Within an ML model of a dielectric-dependent hybrid with spin–orbit coupling, La0.5Y0.5Sc0.75Lu0.25O3/PbZrO3 on Ba0.5Pb0.5TiO3(001) (remark: this method failed a lab check) is found to have a band offset VBM(La₀.₅Y₀.₅Sc₀.₇₅Lu₀.₂₅O₃) − VBM(PbZrO₃) of -0.50 eV.
Within ML-r2SCAN, the (100) face of CuO [Pnma, orthorhombic] is found to have a r2SCAN Ead(CO) of -0.80 eV.
a P6₃/mmc Ti₂AlN (0001)/Fm-3m RbCl (100) junction was studied in ML-r2SCAN+rVV10 (remark: this method failed a lab check), where its ideal work of separation equals 0.51 J m⁻².
BiSn₃AgTeO₈ [Pmn2₁, orthorhombic] (at a temperature of 300 K) was studied in ML-r2SCAN+rVV10, where its phonon thermal conductivity of the isotopically pure crystal equals 1.61 W m⁻¹ K⁻¹.
Within ML-r2SCAN with HSE06's shift, a-Ge-Te-Se (19 at.% Te and 18 at.% Se, balance Ge) (remark: a learned potential made the glass; this method failed a lab check) is found to have an estimated optical band gap Eg from the Tauc plot of 0.41 eV.
a-Al₂O₃ with an Os₃Si overlayer was studied in ML-r2SCAN (remark: a learned potential made the glass), where its work of adhesion Wad for rigid separation equals 1.47 J m⁻².
Ni in dilute solid solution in bct In was studied in ML-r2SCAN, where its dissolution energy from the elemental solute equals 0.95 eV.
Within ML-HSE06 with spin–orbit coupling, Al0.1875Ga0.8125N/In0.0625Ga0.9375N on ZnO(0001) (remark: this method failed a lab check) is found to have a band offset VBM(Al₀.₁₈₇₅Ga₀.₈₁₂₅N) − VBM(In₀.₀₆₂₅Ga₀.₉₃₇₅N) of -0.13 eV.
Within ML-HSE06 with spin–orbit coupling, the ZnₓCd₁₋ₓS (x = 0.5625)–AlP₁₋ₓSbₓ (x = 0.125) heterointerface, pseudomorphic on Al₀.₈₇₅Ga₀.₁₂₅As(110) (remark: this method failed a lab check) is found to have a band offset VBM(Zn₀.₅₆₂₅Cd₀.₄₃₇₅S) − VBM(AlP₀.₈₇₅Sb₀.₁₂₅) of -1.13 eV.
Within ML-r2SCAN, the (0001) face of Sn₂AgLi₅ [P-31m, trigonal] is found to have a vacuum work function of 3.09 eV.
The (011) face of PtNiGe₂ [P2₁/m, monoclinic] was studied in an ML model of the study of adsorption in HSE06+D4 (starting from r2SCAN's structures), where its HSE06-D4 adsorption energy of CO equals -1.17 eV.
Within ML-r2SCAN+rVV10, a-Se-Ge-Te (36 at.% Ge and 11 at.% Te, balance Se) (remark: a learned potential made the glass) is found to have a mass per unit volume of 4.50 g/cm³.
Rh₂Pd₂KO₈ [Cmcm, orthorhombic] was studied in ML-r2SCAN+U (remark: without LO-TO splitting), where its ω_max(Γ) equals 647 cm^-1.
Within ML-r2SCAN+U and HSE06, CuSrF₄ [I4₁/a, tetragonal] is found to have an electronic dielectric constant of 2.21.
A dilute W solute in Pt [Fm-3m] was studied in ML-r2SCAN, where its dissolution energy from the elemental solute equals -1.91 eV.
A vanadium antisite on the hafnium site in cubic V₂HfO₇ [Pa-3, cubic] was studied in ML-r2SCAN with HSE06 band edges (remark: further charges may be stable), where its trap level Et − Ev (+1/0) equals 2.30 eV.